Estimates from a network trained on simulations:

Formula; Symmetry; Functional; Mean electron effective mass [m_e]
S6H6NO6PZn; P21/m; ML-r2SCAN+rVV10; 4
Lu2O28Ra7Si9; P4/mbm; ML-r2SCAN; 0.4
BBaBiS4; C2/m; ML-r2SCAN+rVV10; 0.8
As4BeGe2Mg; I-4; ML-r2SCAN+rVV10; 0.3